Machine-learning estimates, not calculations

ML-estimated hybrid DFT (HSE06) run on rutile GeO2 in P42/mnm, interstitial Na next to interstitial Ni (remark: shallow levels aren't counted) finished: (3+/2+) thermodynamic transition level above the valence band edge = 1.53 eV
estimated hybrid DFT (HSE06) run on zinc-blende SiGe in F-43m, Lu on Si's site next to interstitial Mn, an ordered alloy finished: association energy (> 0 is attractive) for neutral pair from neutral constituents = 1.33 eV
ML-estimated hybrid DFT (HSE06) run on low quartz (SiO2), pair made of N incorporated on the O sublattice and an O interstitial finished: association energy (> 0 is attractive) for neutral pair from neutral constituents = 2.02 eV
ML-DFT (r2SCAN) run on CdTe in F-43m, Ta migration by the vacancy mechanism, zinc-blende, on Cd's site, paired with a vacancy of Cd, charge +1 finished: migration barrier = 1.59 eV